Neural-network predictions for known or invented materials (not first-principles results)

[ML-r2SCAN+rVV10] Mg2(TaO4)(OH) (P-1): ΔEf = -2.79 eV per atom